Surrogate-model predictions

## R-3m Sr2NI(0001) on I4/mmm Ba2ZrO4(001)
ML-r²SCAN+rVV10 results
work of separation: 0.19 J/m²

## V3Sn (100) on top of Ti2AlC (0001)
ML-r²SCAN+rVV10 results
work of separation: 3.93 J/m²

## interface between Cu (001) and ScPO4 (100)
ML-r²SCAN+rVV10 results
remark: this method failed a lab check: a work of adhesion's change between two substrates
work of separation: 0.72 J/m²

## Im-3m Mo(100) on Fm-3m Rh(110)
ML-r²SCAN+rVV10 results
work of separation: 5.27 J/m²

## MgAl2O4 (111) on top of Sr3V2O8 (0001)
ML-r²SCAN+rVV10 results
work of separation: 2.8 J/m²

## P63/mcm Hf5Ge3(0001) on P-6m2 InSe(0001)
ML-r²SCAN+rVV10 results
remark: this method failed a lab check: work of separation
work of separation: 2.02 J/m²

## TaNi3 (010) on top of BeO (11-20)
ML-r²SCAN+rVV10 results
remark: this method failed a lab check: work of separation
work of separation: 2.23 J/m²

## Pb (100) on top of TiO2 (100) (P42/mnm)
ML-r²SCAN+rVV10 results
remark: this method failed a lab check: work of separation
work of separation: 0.42 J/m²

## TeO2 (110) on top of YOF (0001)
ML-r²SCAN+rVV10 results
work of separation: 0.47 J/m²

## LaPb3 (100) on top of AlAsO4 (01-12)
ML-r²SCAN+rVV10 results
remark: this method failed a lab check: work of separation
work of separation: 2.01 J/m²

## P6/mmm YGa2(10-11) on I4/mmm TiH2(101)
ML-r²SCAN+rVV10 results
work of separation: 1.96 J/m²

## RbLaO2 (10-14) on top of Si3Ge (110) [diamond structure (100)]
ML-r²SCAN+rVV10 results
work of separation: 1.4 J/m²

## Ti2Se (100) on top of TbN (100)
ML-r²SCAN+rVV10 results
remark: this method failed a lab check: work of separation
work of separation: 2.43 J/m²

## VRh3 (110) on top of ThO2 (110)
ML-r²SCAN+rVV10 results
remark: this method failed a lab check: work of separation
work of separation: 2.42 J/m²

## BiTaO4 (110) on top of hexagonal GaN (10-10)
ML-r²SCAN+rVV10 results
work of separation: 1.46 J/m²

## P6/mmm ScB2(11-20) on P63/mmc YCuO2(10-10)
ML-r²SCAN+rVV10 results
remark: this method failed a lab check: work of separation
work of separation: 2.25 J/m²

## Pnma SrCaGe(100) on P-3m1 SrMg2Sb2(10-11)
ML-r²SCAN+rVV10 results
work of separation: 0.9 J/m²

## IrO2 (100) on top of Cu3Al (100)
ML-r²SCAN+rVV10 results
work of separation: 3.26 J/m²

## Fm-3m Cu(100) on Pm-3m YAg(110)
ML-r²SCAN+rVV10 results
work of separation: 2.84 J/m²

## Ni3Sn4 (001) on top of InOF (101)
ML-r²SCAN+rVV10 results
remark: this method failed a lab check: work of separation
work of separation: 1.02 J/m²

## TbHg (111) on top of Ni3C (01-12)
ML-r²SCAN+rVV10 results
work of separation: 3.63 J/m²

## Bi (0001) on top of MnPt (001)
ML-r²SCAN+rVV10 results
work of separation: 1.73 J/m²

## HfSi2 (021) on top of W2B (101)
ML-r²SCAN+rVV10 results
work of separation: 4.12 J/m²

## CuGaS2 (110) on top of InP (110)
ML-r²SCAN+rVV10 results
work of separation: 0.54 J/m²